Calculated results with some random noise added

compound, space group, system, theory, remark, binding energy (positive if they attract) (C_O(0) + C_O(0) → C_O–C_O(0)) [eV]
o-HfO2, Pca21, carbon–carbon defect pair (C(O)–C(O)), approximate HSE06 hybrid DFT, a level of C_O–C_O may be missing, 4.54